## W3KTe3 (space group P6_3/m)
ML-HSE06 results
estimated energy gap: 0.00 eV

## Ca3Te2Se (space group Cc), interstitial K, in the growth that favours it most
ML-r2SCAN+rVV10 with HSE06 band edges results
remark: further charges may be stable
formation energy (E_F = E_g/2): -0.03 eV

## Y2BeAlBO7 (space group P21)
ML-r²SCAN results
shear modulus: 95 GPa

## YB12/Cd2SeTe(110) interface
ML-r²SCAN results
interfacial energy per unit area (γ_int): 1.67 J/m^2

## amorphous Ge38Ta49Se13
ML-r2SCAN+rVV10 results
remark: a learned potential made the glass
mass density: 11.39 g/cm3

## Mg2PbCl6 (space group P-31m)
ML-r²SCAN results
κ_L (avg., isotopically pure, 300 K, r2SCAN-BTE): 1.51 W m⁻¹ K⁻¹

## P-6m2 WN(10-10) on Pnma Mg2SiO4(100)
ML-r2SCAN+rVV10 with HSE06 band edges results
remark: this method failed a lab check
n-type Schottky barrier: 3.73 eV

## Co2MnSi (space group Fm-3m)
ML-r²SCAN results
orientation-averaged linear expansion coefficient α(300 K): 8.5 ×10⁻⁶ K⁻¹

## Mn2CuHg (space group Imm2), (010) surface
ML-r²SCAN results
work function φ: 4.32 eV

## (101)-oriented Cs5CI4 surface (space group P-1)
ML-r²SCAN results
ionisation energy: 4.02 eV

## tetragonal GdVO4(110) covered by cubic Nb(100)
ML-r2SCAN+rVV10 results
remark: this method failed a lab check
work of separation per unit area: 2.03 J/m^2

## Lu5Si3/Si(001) interface, with Be segregation
ML-r2SCAN with HSE06 band edges results
remark: this method failed a lab check
n-type Schottky barrier: 0.20 eV

## (120)-oriented NbTi4Te4 surface (space group I4/m)
ML-r2SCAN+rVV10 results
work function φ: 3.76 eV

## Ta2La4O11 (space group P-1)
ML-r²SCAN results
shear modulus: 60 GPa

## (10-11)-oriented AgCs3Se2 surface (space group R-3c), from the bulk band edges
ML-r2SCAN+rVV10 results
ionisation energy: 3.15 eV

## Y2MnVS4 (space group Fddd), Y migration by the vacancy mechanism, charge: 1, path: the easiest
ML-r2SCAN+rVV10 on a learned potential's paths results
activation energy for migration: 1.52 eV

## (0001)-oriented Bi4Sb2Se3 surface (space group P-3m1)
ML-r²SCAN results
ionisation energy: 5.75 eV

## AuAg32Al6Sr8 (space group I4/mcm)
ML-r²SCAN results
plasma energy: 3.41 eV

## Na(110) on MoO2(010) (tugarinovite structure)
ML-r2SCAN+rVV10 results
remark: this method failed a lab check
interface separation energy: 1.45 J/m^2

## CaCdZn2O4 (space group P-4m2)
ML-r²SCAN results
hole effective mass m_h*: 2.19 m_e

## C6H6N2O2S (space group P2_1/c)
ML-r2SCAN+rVV10 results
estimated energy gap: 2.96 eV

## orthorhombic CrB(111) covered by tetragonal Fe2B(101), lattice match 4
ML-r2SCAN+rVV10 results
remark: this method failed a lab check
work of separation per unit area: 4.70 J/m^2

## non-crystalline Si–Al–Y–Zr–O (19.6 at.% Si, 7.5 at.% Al, 6.8 at.% Y, 1.8 at.% Zr and 64.3 at.% O)
ML-r²SCAN results
remark: a learned potential made the glass
static relative permittivity: 7.6

## MgCN2 (space group P6_3/mmc), Ga substitutional on N, in the growth regime where the defect forms most readily
ML-r2SCAN with HSE06 band edges results
remark: further charges may be stable
formation energy (E_F = E_g/2): 6.29 eV

## Sc2Th3Ba4Se4S12 (space group P4/m)
ML-r2SCAN+rVV10 results
estimated energy gap: 0.49 eV

## SnInF7 (space group P2_1)
ML-r²SCAN results
total (electronic + ionic) dielectric constant: 7.1

## WKN2 (space group P3_112)
ML-r²SCAN results
compression modulus: 61 GPa

## non-crystalline Al–Zr–O (31.2 at.% Al, 7.3 at.% Zr and 61.5 at.% O)
ML-r²SCAN results
remark: a learned potential made the glass
static relative permittivity: 11.3

## In4Hg3Te10S2 (space group I23), (110) surface
ML-r2SCAN+rVV10 results
surface energy γ: 0.36 J/m^2

## amorphous Sb15Te62S23
ML-r2SCAN with HSE06's shift results
remark: a learned potential made the glass; this method failed a lab check
estimated optical band gap (Tauc): 0.61 eV

## Nb3Ta2C4 (space group C2/m)
ML-r²SCAN results
plasma energy: 4.11 eV

## Zn2Sb2O7 (space group C2/c), O vacancy migration, ion charge: 1, path: the easiest
ML-r2SCAN on a learned potential's paths results
activation energy for migration: 0.87 eV